Machine-learning estimates, not calculations

Fm-3m CaF2(111) on Cmc21 Al4CO4(110) by ML-estimated r²SCAN+rVV10 -> ideal work of separation 1.3 J/m2
Bi(0001) on RhSi(001) (FeSi structure) by ML-estimated r²SCAN+rVV10 (remark: this method has passed no lab check, and failed one on pairs that react) -> ideal work of separation 1 J/m2
CoSi (111) covered by NbB2 (10-11) by ML-estimated r²SCAN+rVV10 -> ideal work of separation 3.6 J/m2
YH2 (111) covered by Dy (0001) by ML-estimated r²SCAN+rVV10 -> ideal work of separation 2 J/m2
ZnAs (001) covered by Nb2O5 (100) by ML-estimated r²SCAN+rVV10 -> ideal work of separation 0.6 J/m2
PdS (001) covered by TiAlN2 (110) [rock salt (100)] by ML-estimated r²SCAN+rVV10 (remark: this method failed a lab check: work of separation) -> ideal work of separation 2 J/m2
KNbO3 (100) covered by Fe (100) by ML-estimated r²SCAN+rVV10 (remark: this method failed a lab check: work of separation) -> ideal work of separation 0 J/m2
RuSe2 (100) covered by LuMg (100) by ML-estimated r²SCAN+rVV10 (remark: this method failed a lab check: work of separation) -> ideal work of separation 3.4 J/m2
Rb2TeCl6 (100) covered by Ir3Si (001) by ML-estimated r²SCAN+rVV10 (remark: this method failed a lab check: work of separation) -> ideal work of separation 0.4 J/m2
R-3c LaCuO3(11-20) on Pnma CaSnO3(100) by ML-estimated r²SCAN+rVV10 (remark: this method failed a lab check: work of separation) -> ideal work of separation 2.7 J/m2
P6/mmm TiB2(10-12) on Fm-3m AgCl(100) by ML-estimated r²SCAN+rVV10 (remark: this method failed a lab check: work of separation) -> ideal work of separation 2.4 J/m2
Pt3Si (10-1) covered by BaNb4O6 (100) by ML-estimated r²SCAN+rVV10 -> ideal work of separation 3.1 J/m2
AgScO2 (01-12) covered by HfRu (100) by ML-estimated r²SCAN+rVV10 (remark: this method failed a lab check: work of separation) -> ideal work of separation 3.5 J/m2
Fe3Al2Si4 (010) covered by Bi2Ru2O7 (110) by ML-estimated r²SCAN+rVV10 -> ideal work of separation 3.9 J/m2
Ti-terminated Ti2AlN (0001)/Au (111) interface by ML-estimated r²SCAN+rVV10 (remark: this method has passed no lab check, and failed one on pairs that react) -> ideal work of separation 4.6 J/m2
LaRh (111) covered by PtSn (10-10) by ML-estimated r²SCAN+rVV10 -> ideal work of separation 2.2 J/m2